Estimated by a model fitted to DFT

ML-predicted HSE06 predicts that a complex of a Be atom occupying a B site and a Hf atom occupying a B site in h-BN in P63/mmc has a complex binding energy, Be_B(-1) + Hf_B(0) → Be_B–Hf_B(-1) of 0.41 eV.
ML-estimated HSE06 predicts that the V_Zr defect directly beside Li occupying one Hf site in HfZrO4 in Pc (an ordered alloy) has a binding energy (positive if they attract) (Li_Hf(-3) + v_Zr(-4) → Li_Hf–v_Zr(-7)) of -1.28 eV.
ML-estimated r2SCAN gives O substituting Co and migrating via a Co vacancy in CoSi2 in Fm-3m (fluorite-type) a migration enthalpy of 3.86 eV.
ML-HSE06 predicts that an interstitial Li atom paired with the C interstitial at nearest-neighbour distance in monoclinic HfO2 has a charge-neutral pair binding energy of 2.52 eV.
surrogate HSE06 gives the Ba_Ga-Fe_Ga complex in wurtzite GaN (remark: shallow levels aren't counted) a ε(+1/0) above the valence band maximum of 0.53 eV.
estimated HSE06 predicts that the K_i defect adjacent to substitutional Re on the Si site in α-quartz SiO2 (remark: shallow levels aren't counted) has a +4/+3 charge-state transition energy above the VBM of 0.29 eV.
ML-estimated r2SCAN predicts that the interstitial As atom [0] in zinc-blende GaP has a migration energy of 0.56 eV.
ML-estimated HSE06 gives the S_Ge substitutional defect directly beside the P_Ge substitutional defect in germanium (remark: shallow levels aren't counted) a +1/-1 ionization level above the VBM of 0.74 eV.
ML-HSE06 predicts that Sc at a site normally held by Al in the first coordination shell of Hf substituting for Al in α-Al2O3 has a binding energy of the -1 complex of 1.27 eV.
ML-predicted HSE06 gives the Mg_Zn-Cr_i complex in zinc-blende ZnS an equilibrium binding energy at mid-gap of 0.16 eV.
ML-estimated HSE06 predicts that O on C's site next to interstitial Ni in 3C-SiC (remark: shallow levels aren't counted) has an energy of the +2/+1 transition above the valence band top of 1.56 eV.
ML-estimated HSE06 predicts that C on O's site next to Ga on Zn's site in wurtzite ZnO in P63mc has a stabilization energy of the pair in C_O(-1) + Ga_Zn(+1) → C_O–Ga_Zn(0) of 1 eV.
estimated HSE06 predicts that a nearest-neighbor pair of Ti on the W site and Si substituting for Se in 2H-WSe2 in P63/mmc (remark: shallow levels aren't counted) has a ε(-1/-2) − E_V of 0.89 eV.
estimated HSE06 predicts that the Co interstitial paired with Ag on the Cd sublattice at nearest-neighbour distance in zinc-blende CdTe has a binding energy of the 0 complex of 0.45 eV.
ML-predicted HSE06 gives a nearest-neighbor pair of S on the As site and Nb replacing an In atom in In0.5Ga0.5As, with In and Ga in alternate (001) planes (the real alloy is mostly random) a binding energy with pair and constituents neutral of 0.27 eV.
ML-HSE06 predicts that the B_Si-Ta_Si pair in β-Si3N4 (remark: shallow levels aren't counted) has a transition level above valence band (+1/0) of 0.23 eV.
ML-predicted HSE06 gives the first-neighbour pair formed by the Li_Sc substitutional defect and the Na_Sc substitutional defect in cubic Sc2O3 in Ia-3 a binding energy for all-neutral constituents of 1.31 eV.
ML-HSE06 predicts that the nearest-neighbour configuration of the Te-on-O substitution and substitutional Li on the Mg site in MgO in Fm-3m has a pair binding energy for a Fermi level at the valence band's top of 3.33 eV.
ML-HSE06 predicts that beryllium substituting for boron next to magnesium replacing a boron atom in zinc-blende BAs has a binding energy, neutral complex from neutral partners of 0.18 eV.
ML-predicted HSE06 predicts that mobile interstitial As, q = +1 in Ga2O3 in C2/m (β-phase) has a migration barrier of 0.63 eV.
ML-predicted HSE06 predicts that Zn on Se's site next to interstitial Mn in zinc-blende ZnSe has a binding energy, neutral complex from neutral partners of 1.45 eV.
estimated hybrid DFT (HSE06) gives a pair made of interstitial Co and interstitial vanadium in diamond (carbon) (remark: shallow levels aren't counted) a transition level ε(3+/2+) measured from the VBM of 0.69 eV.
surrogate HSE06 predicts that a nearest-neighbor pair of Fe at a Ti site and C in place of one Ti atom in tetragonal SrTiO3 (remark: shallow levels aren't counted) has a ε(-1/-2) − E_V of 3.03 eV.
ML-estimated r2SCAN gives mobile interstitial Ge in charge state +4 in fluorite CaF2 a rate-limiting migration barrier of 2.5 eV.
surrogate HSE06 predicts that B on the Si site paired with substitutional Mg on the Si sublattice in diamond cubic Si in Fd-3m has a binding energy of the pair in charge state -1 of 0.51 eV.
estimated HSE06 predicts that a complex of Al at a Ti site and an extra, interstitial Na atom in anatase TiO2 (remark: shallow levels aren't counted) has a E(+1/0) − E_VBM of 0.68 eV.
estimated r2SCAN gives P in interstitial configuration in charge state +3 in BeO in P63mc (wurtzite) a migration barrier of 2.43 eV.
ML-estimated HSE06 predicts that Mg on Al's site next to P on N's site in wurtzite AlN has a binding energy (positive if they attract) (Fermi level at mid-gap) of -0.16 eV.
ML-predicted HSE06 gives a complex of Sr at a site normally held by La and Nb on the La sublattice at nearest-neighbour separation in hexagonal La2O3 in P-3m1 a E_B (neutral) of 3.67 eV.
ML-predicted HSE06 predicts that a complex of a Lu_Y substitution and scandium substituting for yttrium in bixbyite Y2O3 has a pair binding energy (Lu_Y(0) + Sc_Y(+1) → Lu_Y–Sc_Y(+1)) of 0.08 eV.
estimated HSE06 gives a complex of Ag occupying one Ge site and the Ge vacancy at nearest-neighbour separation in zinc-blende SiGe in F-43m (an ordered alloy) a binding energy (positive if they attract) (Fermi level at the valence band's top) of 1.52 eV.
ML-predicted HSE06 gives indium substituting for silicon next to a carbon interstitial in zircon-type HfSiO4 a fixed-charge binding energy (q = 0) of 0.93 eV.